Machine-learning estimates, not calculations

According to surrogate r²SCAN+rVV10, I41md NbP(001) on P-4m2 AlInAs2(112) [zincblende (110)] (remark: this method failed a lab check: work of separation) has a work of separation of 2.7 J/m².
According to surrogate r²SCAN+rVV10, Rb$_2$PtS$_2$(011) (Immm) with a MoB$_2$(01$\bar{1}$2) (R$\bar{3}$m) overlayer (remark: this method failed a lab check: work of separation) has a work of separation of 1 J/m².
According to surrogate r²SCAN+rVV10, CoSn(20$\bar{2}$1) (P6/mmm) with a Mg(0001) (P6$_3$/mmc) overlayer has a work of separation of 1.8 J/m².
At the surrogate r²SCAN+rVV10 level, ZrNi$_3$(10$\bar{1}$0) (P6$_3$/mmc) with a Ti$_3$O(0001) (P$\bar{3}$1c) overlayer shows a work of separation of 5.2 J/m².